Estimates for ideal, clean interfaces

Formula, Functional, Remark, Interface separation energy [J/m2]
film of Ti2InN (0001) on FeAs2 (001), ML-estimated r²SCAN+rVV10, this method failed a lab check: work of separation, 4.6
P63/mmc AuSn(10-10) on Pm-3m ScRh3(100), ML-estimated r²SCAN+rVV10, -, 2.8
film of tetragonal HfO2 (001) on cubic ZnS (100), ML-estimated r²SCAN+rVV10, -, 0.4
Fm-3m ZrC(100) on P-3m1 SnSe2(0001), ML-estimated r²SCAN+rVV10, this method failed a lab check: work of separation, 1.2
film of BiGaO3 (010) on 4H SiC (11-20), ML-estimated r²SCAN+rVV10, -, 0.7
Fm-3m Rh(100) on P-3m1 BaMg2P2(0001), ML-estimated r²SCAN+rVV10, this method failed a lab check: work of separation, 2.8
P4/mbm RbAlF4(001) on R-3c GaF3(01-12), ML-estimated r²SCAN+rVV10, -, 0.2
Fm-3m HoAs(100) on Pnma BaH2(100), ML-estimated r²SCAN+rVV10, this method failed a lab check: work of separation, 1.1